Machine-learning estimates (not calculations).

We ran ML-r2SCAN on cubic TiNb3Si2N2 in Pm-3m, #221 (remark: without LO-TO splitting) and found that its maximum zone-center phonon frequency (no LO-TO splitting) is 564 cm⁻¹. We ran ML-G0W0 with spin-orbit coupling on rhombohedral Sc3GaS6 in R3, #146 and found that its estimated Eg is 2.4 eV. We ran ML-HSE06 on lithium substituting for strontium in hexagonal Sr2(NO3)(OH)3 in P-62m, #189 (remark: further charges may be stable) and found that its E(0/−1) - E_VBM is 1.1 eV. When triclinic Ba3Ge6S7(CN2)2N4 in P1, #1 is calculated with ML-PBE0, the clamped-ion dielectric permittivity ε(∞) is 4.1. When Ni2Ge on F-terminated diamond(001) is calculated with ML-r2SCAN, the specific interfacial energy is -2.7 J/m^2. When tetragonal CaCu9Zn4 in I4/mcm, #140 is calculated with ML-r2SCAN, the resistivity ρ at 300 K is 10 μΩ-cm. When Al alloyed with O (T = 900 K) is calculated with ML-r2SCAN, the intergranular segregation free energy is -0.3 eV. We ran ML-r²SCAN+rVV10 with HSE06 band edges on La (111) on a GeO2 (100) (rutile type) substrate and found that its ΦBn is 0.0 eV. We ran ML-r2SCAN on the (010) surface of LaPd4Ga in Cmmm and found that its E_ads(H) from r2SCAN is -0.6 eV. We ran ML-r²SCAN+rVV10 on Fm-3m PbS (111) deposited on R-3 NiTiO3 (0001) (remark: this method failed a lab check) and found that its work of separation (WoS) is 0.9 J/m^2. We ran ML-r2SCAN on a neutral zirconium vacancy defect in rhombohedral Ba2Zr15O32 in R-3, #148 (zirconium-rich environment) and found that its formation enthalpy is 14.6 eV. When Sm3O4Cl in Cmcm is calculated with ML-r2SCAN, the clamped-ion dielectric permittivity ε(∞) is 3.7. We ran ML-PBEsol on tetragonal Pr2PO2 in I4/mmm, #139 and found that its heat of formation is -2.6 eV per atom. When orthorhombic Ti6P4Rh in Pnnm, #58 is calculated with ML-r2SCAN, the heat of formation is -1.2 eV per atom. When a (20-1) slab of monoclinic SrPuF5 in C2/c, #15 (from the bulk band edges) is calculated with ML-r2SCAN, the ionisation energy is 4.8 eV. We ran ML-r²SCAN with HSE06 band edges on Zr2Ga deposited on diamond (001) (remark: this method failed a lab check) and found that its ΦBn is 3.9 eV. We ran ML-r²SCAN+rVV10 on Fm-3m Ag (100) deposited on Fd-3m ZnAl2S4 (100) (remark: this method failed a lab check) and found that its work of separation (WoS) is 0.9 J/m^2. We ran ML-r²SCAN+rVV10 on monoclinic Ca4SbBr5 in C2/m, #12 (300 K) and found that its κ_lat without phonon-isotope scattering is 1.1 W/m-K. When a (101) slab of monoclinic ZrIr2Si2 in P21/m, #11 is calculated with ML-r2SCAN, the surface energy σ is 1.9 J/m^2. We ran ML-r²SCAN+rVV10 on a-Ti81H13N6 (density 2.446 g/cm³) (remark: a learned potential made the glass) and found that its modulus of elasticity in tension is 124 GPa. We ran ML-r2SCAN on tetragonal CW3 in I41/acd, #142 (remark: without LO-TO splitting) and found that its maximum zone-center phonon frequency (no LO-TO splitting) is 624 cm⁻¹. When a (310) slab of tetragonal TlCl in I-42m, #121 is calculated with ML-r²SCAN+rVV10, the surface energy σ is 0.3 J/m^2. We ran ML-r2SCAN on monoclinic Ca3Al2Se2O12 in Cm, #8 (300 K) and found that its κ_lat without phonon-isotope scattering is 7 W/m-K. When KxAg1−xTaO3 (x = 0.5)/LaAlxLu1−xO3 (x = 0.75) grown on SrTiO3(001) is calculated with an ML model of a dielectric-dependent hybrid+SOC (remark: this method failed a lab check), the conduction band offset ΔEc (positive if lower in K0.5Ag0.5TaO3) is 2.6 eV.